# Values estimated by a neural network for materials that may not exist (not simulated directly)

Calculations on amorphous Co₀.₇Ba₀.₁₉Hf₀.₁₁ with ML-DFT-r2SCAN (remark: a learned potential made the glass) yield a density (d) of 7.5 g cm⁻³.
With ML-r2SCAN+rVV10, we obtain for amorphous Te₀.₇₁Ge₀.₁₁Sb₀.₁As₀.₀₈ (remark: a learned potential made the glass) a density (d) of 5.6 g cm⁻³.
With ML-r2SCAN+rVV10, we obtain for amorphous Ge₀.₅₇Sb₀.₂₅Te₀.₁₈ (remark: a learned potential made the glass) a density (d) of 5.6 g cm⁻³.
With ML-DFT-r2SCAN, we obtain for amorphous Ta27Fe56Hf12B5 (remark: a learned potential made the glass) a density (d) of 12.0 g cm⁻³.
With ML-r2SCAN+rVV10, we obtain for amorphous In56Si30Ti14 oxide (remark: a learned potential made the glass) a density (d) of 5.1 g cm⁻³.
With ML-r2SCAN+rVV10, we obtain for amorphous silicon lanthanum oxynitride (La/(Si+La) = 0.38, N/(N+O) = 0.55) (remark: a learned potential made the glass) a density (d) of 4.5 g cm⁻³.
Calculations on amorphous Sn54Al40Ta6 oxide with ML-r2SCAN+rVV10 (remark: a learned potential made the glass) yield a density (d) of 5.7 g cm⁻³.
Calculations on amorphous W₀.₈₅La₀.₁₅O₂.₇₇ with ML-r2SCAN+rVV10 (remark: a learned potential made the glass) yield a density (d) of 5.6 g cm⁻³.